Estimated by a model fitted to DFT

At the ML-estimated r²SCAN+rVV10 level, lead(001) on top of tellurium dioxide (101) (paratellurite structure) (remark: this method failed a lab check: a work of adhesion's change between two substrates) shows a work of separation of 0.37 J/m².

At the ML-estimated r²SCAN+rVV10 level, I4/mmm NbGa3(001) on R3m MoS2(0001) (remark: this method failed a lab check: work of separation) shows a work of separation of 0.83 J/m².

At the ML-estimated r²SCAN+rVV10 level, Nb4O5(100) deposited on Nb2AlC(0001) shows a work of separation of 3.82 J/m².

According to ML-estimated r²SCAN+rVV10, Ti5Te4(100) deposited on tantalum ditelluride (20-1) has a work of separation of 0.38 J/m².

At the ML-estimated r²SCAN+rVV10 level, P21/c MoO2(100) on P-6m2 GaSe(0001) (remark: this method failed a lab check: work of separation) shows a work of separation of 0.34 J/m².

At the ML-estimated r²SCAN+rVV10 level, Pm-3m TmAu(110) on P21/c LaVO4(001) (remark: this method failed a lab check: work of separation) shows a work of separation of 1.55 J/m².

According to ML-estimated r²SCAN+rVV10, hexagonal molybdenum disulfide (0001) deposited on Ge2As2Te5(0001) has a work of separation of 0.31 J/m².

According to ML-estimated r²SCAN+rVV10, TbZn(110) deposited on SrHg(110) has a work of separation of 1.59 J/m².

At the ML-estimated r²SCAN+rVV10 level, platinum(001) on top of nickel disilicide (111) (fluorite structure) (remark: this method has passed no lab check, and failed one on pairs that react) shows a work of separation of 4.39 J/m².

According to ML-estimated r²SCAN+rVV10, FeNi3(100) deposited on titanium diboride (0001) has a work of separation of 5.9 J/m².

According to ML-estimated r²SCAN+rVV10, Pbam Y4C5(100) on I4/mmm NbGa3(101) has a work of separation of 1.69 J/m².

According to ML-estimated r²SCAN+rVV10, OsAl2(101) deposited on boron subarsenide (10-11) has a work of separation of 3.43 J/m².

According to ML-estimated r²SCAN+rVV10, vanadium(100) deposited on hafnium(10-11) has a work of separation of 4.11 J/m².

At the ML-estimated r²SCAN+rVV10 level, cobalt(0001) on top of barium tungstate (001) (scheelite structure) (remark: this method failed a lab check: a work of adhesion's change between two substrates) shows a work of separation of 0.76 J/m².

At the ML-estimated r²SCAN+rVV10 level, Fm-3m Pt(111) on Pm-3m CuAu3(110) shows a work of separation of 3.05 J/m².

At the ML-estimated r²SCAN+rVV10 level, lutetium niobate (010) deposited on cubic zirconia(110) shows a work of separation of 1.12 J/m².

At the ML-estimated r²SCAN+rVV10 level, Im-3m Mo(100) on P-3m1 ZrTe2(0001) shows a work of separation of 1.83 J/m².

According to ML-estimated r²SCAN+rVV10, P6/mmm LaCu2(0001) on Im-3m Li(110) has a work of separation of 1.81 J/m².

At the ML-estimated r²SCAN+rVV10 level, LaRu2(100) deposited on rhombohedral lanthanum aluminate (01-12) (remark: this method failed a lab check: work of separation) shows a work of separation of 3.05 J/m².

According to ML-estimated r²SCAN+rVV10, Ta6S(10-1) deposited on strontium oxide (100) (remark: this method failed a lab check: work of separation) has a work of separation of 1.71 J/m².

At the ML-estimated r²SCAN+rVV10 level, HgCdTe2(112) [zincblende (110)] deposited on boron arsenate (100) shows a work of separation of 0.41 J/m².

At the ML-estimated r²SCAN+rVV10 level, AgIn5Se8(001) deposited on neodymium oxychloride (001) shows a work of separation of 0.35 J/m².

At the ML-estimated r²SCAN+rVV10 level, Nb3Pt(111) deposited on yttrium dihydride (111) shows a work of separation of 2.72 J/m².

At the ML-estimated r²SCAN+rVV10 level, Fm-3m Ag(111) on I4/mmm CsAuCl3(112) (remark: this method failed a lab check: work of separation) shows a work of separation of 0.8 J/m².

At the ML-estimated r²SCAN+rVV10 level, cadmium bromide (0001) [4H polytype] deposited on Ge2As2Te5(0001) shows a work of separation of 0.26 J/m².

According to ML-estimated r²SCAN+rVV10, ScRh3(110) deposited on perovskite calcium stannate (010) (remark: this method failed a lab check: work of separation) has a work of separation of 2.71 J/m².

At the ML-estimated r²SCAN+rVV10 level, Fm-3m Ac(100) on F-43m ZnSe(100) (remark: this method failed a lab check: work of separation) shows a work of separation of 2.18 J/m².

According to ML-estimated r²SCAN+rVV10, Zr5Si3(0001) deposited on Co2FeAl(111) has a work of separation of 4.15 J/m².

According to ML-estimated r²SCAN+rVV10, Cmcm ScGe(001) on Pnma Nb2C(100) has a work of separation of 3.22 J/m².

According to ML-estimated r²SCAN+rVV10, Ni2In3(01-11) deposited on zinc telluride (100) (remark: this method failed a lab check: work of separation) has a work of separation of 1 J/m².

At the ML-estimated r²SCAN+rVV10 level, cubic tantalum nitride (100) deposited on Ni3Sn4(001) shows a work of separation of 2.4 J/m².

According to ML-estimated r²SCAN+rVV10, cesium auride (110) deposited on aluminum arsenide (110) has a work of separation of 0.73 J/m².